Machine-learning estimates, not calculations

{"compound": "film of Co (0001) on TaN-terminated Ta₂N (10−11) (ε-Fe2N structure)", "method": "ML-estimated r2SCAN+rVV10", "remark": "this method has passed no lab check, and failed one on pairs that react", "work of separation [J/m²]": 3.2}
{"compound": "RbBr (110) (Fm-3m) with an Au (100) (Fm-3m) overlayer", "method": "ML-estimated r2SCAN+rVV10", "remark": "this method failed a lab check: work of separation", "work of separation [J/m²]": 0.5}
{"compound": "Cmcm Fe3Al2Si4(001) on Immm Na2PtO2(011)", "method": "ML-estimated r2SCAN+rVV10", "remark": "this method failed a lab check: work of separation", "work of separation [J/m²]": 1.2}
{"compound": "Ti₂GaN (0001) (P6₃/mmc) with a MgAu (110) (Pm-3m) overlayer", "method": "ML-estimated r2SCAN+rVV10", "work of separation [J/m²]": 3.4}